A fitted model's guesses for materials that may not exist

Within ML-DFT (r2SCAN), tetragonal ZnBeSi2As4 (I-4, tetragonal) (evaluated at temperature T = 300 K) is found to have a CV per unit volume of 1.8 MJ/(m³ K).
tetragonal CuHf4Si (P4/mcc, tetragonal) was studied in ML-DFT (r2SCAN), where its density of states at the Fermi energy including spin-orbit interaction equals 1.0 per eV per atom.